This document contains no calculations or measurements, only machine-learned estimates of what each named method would give. Some random noise has been added.

With the ML-r2SCAN+rVV10 functional, the relaxed work of separation for the Ni(111)/matlockite-type LaOBr(001) junction incorporating S at a coverage of 0.60 ML (remark: this method failed a lab check: a work of adhesion's change between two substrates) works out to about 0.4 J/m².
Question: For an overlayer of Ni(111) on AlN(10-10) (wurtzite structure) with F at 9.7 atoms per nm² at the buried interface (remark: this method failed its lab check), what is the relaxed work of separation (cost per unit area of detaching the film, with the impurity on the more favourable face) in ML-r2SCAN+rVV10? Answer: about 1.56 J/m2.
At the ML-r2SCAN level, the relaxed work of separation (cost per unit area of detaching the film, with the impurity on the more favourable face) for ThO2(111) (fluorite structure) coated with Rh(111), with 9.2e14 atoms/cm² of O at the boundary (remark: not checked against measurements) is 0.6 J/m2.
Modelling the Ir(111)/Al-ended 312 MAX-type Ti3AlC2(0001) interface after the addition of 10.5 O atoms per square nanometre (remark: this method has passed no lab check, and failed one on pairs that react) with ML-r2SCAN+rVV10, one finds that the relaxed work of adhesion is about 3.2 J/m².
At the ML-r2SCAN+rVV10 level, the work of separation (relaxed separated slabs minus the joined interface, per unit area, with the impurity on its preferred side) for Au(111) deposited over 7.3e14 atoms/cm² of C on rock salt-type TiN(110) (remark: this method has passed no lab check, and failed one on pairs that react) is about 1.52 J/m².
Note on the interface between Nb(110) and HfSiO4(101) (zircon structure) containing Mg at an areal density of 8.0 nm^-2 (remark: not checked against measurements): work of adhesion (energy per area to part the interface into relaxed surfaces, leaving the impurity where the energy is lower) with ML-r2SCAN is about 1.81 J/m2.
For Ru(0001) on Zr-ended CaZrO3(010) (orthorhombic perovskite structure) with a sheet density of 1.1e15 Cl atoms per cm² trapped beneath the film (remark: this method failed a lab check: a work of adhesion's change between two substrates), the relaxed work of adhesion expected from ML-r2SCAN+rVV10 is 0.87 J/m2.
Checked the ML-r2SCAN relaxed adhesion energy (work per area to split the interface, minimized over which surface keeps the impurity) for Co(0001) on delafossite-type PtCoO2(01-12) with F at a coverage of 1/4 ML between them (remark: not checked against measurements) and got about 1.6 J/m2.
With exchange and correlation described by ML-r2SCAN+rVV10, the work of separation (relaxed, with the impurity staying on whichever surface gives the lower energy) for the Au(111)/rhenium trioxide-type ReO3(110) stack with 1.3e15 atoms/cm² of H between the layers (remark: this method has passed no lab check, and failed one on pairs that react) is 0.31 J/m2.
Result for Ru(0001) on ZrC(110) (rock salt structure) with Cr at a coverage of 0.60 ML where the two meet (remark: this method has passed no lab check, and failed one on pairs that react), ML-r2SCAN+rVV10 level, work of separation: about 4.7 J/m2.
When an overlayer of Al3Sc(111) on IrO2(110) (rutile structure) with F at a coverage of 1/2 ML at the buried interface (remark: this method has passed no lab check, and failed one on pairs that react) is treated with ML-r2SCAN+rVV10, the relaxed interfacial work of separation is 3.5 J/m2.
We report the ML-r2SCAN work of adhesion (energy per area to part the interface into relaxed surfaces, leaving the impurity where the energy is lower) for Mo(110) in contact with Ti-ended tetragonal perovskite-type PbTiO3(100) across an interface containing 4.6 atoms/nm² of C (remark: not checked against measurements) as 0.70 J/m².
